These calculated values have been blurred a little, so none is exact.

The ΔE (substituting for Al in Al0.25Ga0.75As atomic layer 2, relative to the main interface site) obtained with approximate DFT-r2SCAN for Zn replacing Al or Ga at the interface of Al0.25Ga0.75As grown on GaAs(001) (1.56×10¹⁴/cm²) is 0.07 eV.
Approximate DFT-HSE06 puts the energy change on moving from the main interface site to an interstitial site in the interior of Si0.5Ge0.5 for O as an interstitial at the interface of Si0.5Ge0.5 on Si(001) (1.69×10¹⁴ per cm²) (remark: the alloy is an ordered stand-in) at about 0.03 eV.
The approximate DFT-HSE06 value of the energy on the P site in the first atomic layer of In0.5Ga0.5P relative to the main interface site for the As-on-P substitutional defect at the interface of In0.5Al0.5P on (001)-oriented In0.5Ga0.5P (1.55×10¹⁴/cm²) is about 0.00 eV.
Applied to lead substituted for germanium or silicon at the interface of Ge grown on Si(110) (1.59×10¹⁴/cm²), approximate DFT-r2SCAN gives the energy on the substitutional site in the first atomic layer of Si relative to the main interface site as -0.02 eV.
With approximate DFT-r2SCAN, the site energy for As-site substitution in the third atomic plane of In0.5Ga0.5As (referenced to the main interfacial site) for S in place of As at the interface of In0.5Al0.5As on In0.5Ga0.5As(001) (1.44×10¹⁴ per cm²) is about 0.08 eV.
With approximate DFT-HSE06, the energy on the substitutional site in the first atomic layer of Si relative to the main interface site for sulfur substituted for germanium or silicon at the interface of Si0.5Ge0.5 grown on Si(001) (1.69×10¹⁴/cm²) (remark: the alloy is an ordered stand-in) is 0.0 eV.
Approximate DFT-r2SCAN puts the energy on the Ge site in the first atomic layer of Si0.5Ge0.5 relative to the main interface site for Ga in place of Ge or Si at the interface of Si0.5Ge0.5 on Si(110) (1.19×10¹⁴ per cm²) (remark: the alloy is an ordered stand-in) at about 0.03 eV.
The approximate DFT-r2SCAN number for the energy difference ΔE (Ga site in the bulk-like region of GaN minus main interfacial site) of Cd replacing Al or Ga at the interface of AlN grown on GaN(0001) (2.85×10¹⁴/cm²) is 0.10 eV.
With approximate DFT-r2SCAN, the substitutional impurity energy in the third atomic plane of silicon, referenced to the principal interface site for aluminum substituted for germanium or silicon at the interface of Si0.5Ge0.5 grown on Si(001) (1.69×10¹⁴/cm²) (remark: the alloy is an ordered stand-in) is about 0.29 eV.
Property: E(Si site, 2nd atomic layer of Si) − E(main interface site); system: nitrogen substituted for germanium or silicon at the interface of Ge grown on Si(001) (1.69×10¹⁴/cm²) (remark: another sort of site lies lower); approximate DFT-r2SCAN value: 0.0 eV.
What does approximate DFT-r2SCAN give for the energy change on moving from the main interface site to an interstitial site in the interior of Si0.75Ge0.25 of O as an interstitial at the interface of Si on Si0.75Ge0.25(001) (1.66×10¹⁴ per cm²) (remark: the alloy is an ordered stand-in; a nearly equal site gives another shift)? 0.0 eV.
Question: For aluminum substituted for germanium or silicon at the interface of Si0.5Ge0.5 grown on Si(110) (1.19×10¹⁴/cm²) (remark: the alloy is an ordered stand-in), what is the ΔE (substituting for Ge in Si0.5Ge0.5 atomic layer 2, relative to the main interface site) in approximate DFT-HSE06? Answer: about 0.0 eV.
The approximate DFT-r2SCAN functional places the energy on the As site in the first atomic layer of In0.25Ga0.75As relative to the main interface site for the Sb-on-As substitutional defect at the interface of In0.25Ga0.75As on (001)-oriented GaAs (1.56×10¹⁴/cm²) at about 0.0 eV.
For the F interstitial at the interface between Ge and the Si(001) substrate (1.69×10¹⁴/cm²), approximate DFT-r2SCAN gives the energy difference, interfacial interstitial minus principal interface site as -0.03 eV.
